Surrogate-model predictions

estimated HSE predicts that Br on O's site next to S on O's site in β-Ga2O3 [C2/m] has a complex binding energy (positive if bound) for Fermi level at the host's own trapped hole's level of -0.84 eV.

ML-predicted HSE predicts that interstitial Li next to interstitial O in diamond-cubic Ge [Fd-3m] has a complex binding energy (positive if bound) for Fermi energy at the conduction band edge of 0.38 eV.

estimated HSE gives Ni on Zr's site next to Y on Zr's site in monoclinic ZrO2 [P21/c] a complex binding energy (positive if bound) for neutral pair from neutral constituents of 0.87 eV.

ML-HSE predicts that the Fe–vacancy complex (Fe_Al–V_Al) in w-AlN (remark: shallow levels aren't counted) has a (4-/3-) defect level above the top of the valence band of 5.04 eV.

ML-predicted HSE gives V_Si-mediated Zn_Si diffusion in 4H-SiC (q = -3) a migration barrier of 3.31 eV.

ML-predicted HSE predicts that the vacancy–Co complex (V_O–Co_i) in tetragonal rutile SnO2 (remark: shallow levels aren't counted) has a (4+/5+) defect level above the top of the valence band of 0.05 eV.

ML-estimated HSE predicts that the P–Sr complex (P_N–Sr_Ga) in α-GaN has a complex binding energy (positive if bound) for P_N[0] + Sr_Ga[0] → (P_N-Sr_Ga)[0] of 0.08 eV.

surrogate HSE predicts that Te on O's site next to a vacancy of O in α-quartz SiO2 [P3221] (remark: shallow levels aren't counted) has a (0/2+) defect level above the top of the valence band of 2.83 eV.

estimated HSE predicts that Sc on Zr's site next to Y on Hf's site in HfZrO4 [Pc] (an ordered alloy) (remark: shallow levels aren't counted) has a (2-/0) defect level above the top of the valence band of 1.15 eV.

ML-HSE gives the C–Fe complex (C_Al–Fe_Al) in α-Al2O3 a complex binding energy (positive if bound) for neutral pair from neutral constituents of 1.79 eV.

surrogate HSE predicts that Si migration by the vacancy mechanism in C [Fd-3m] (diamond-cubic, on C's site, paired with a vacancy of C, charge 0) has a migration barrier of 8.51 eV.

surrogate HSE gives a Si interstitial complexed with a vanadium interstitial defect in diamond cubic Si [Fd-3m, No. 227] a complex binding energy (positive if bound) for Fermi energy at the conduction band edge of 2.45 eV.

estimated HSE predicts that the Ga–Sr complex (Ga_O–Sr_Hf) in zircon-type HfSiO4 has a complex binding energy (positive if bound) for Fermi energy at mid-gap of 1.1 eV.

ML-estimated HSE gives the F–O complex (F_O–O_N) in sinoite (Si2N2O) a complex binding energy (positive if bound) for Fermi energy at the valence band edge of -0.67 eV.

ML-estimated r²SCAN gives V_B-mediated Ti_B diffusion in zinc-blende BAs (q = -1) a migration barrier of 3.58 eV.

ML-predicted r²SCAN gives Nb hopping between interstitial positions in orthorhombic YF3 (q = +5) a migration barrier of 2.58 eV.